orthorhombic Mo1 Sc1 (130) (Cmmm) by ML-r2SCAN -> vacuum work function 3.30 eV
BaTaZn2InPd9 (P-3m1), (01-14) surface by ML-r²SCAN+rVV10 -> vacuum work function 4.07 eV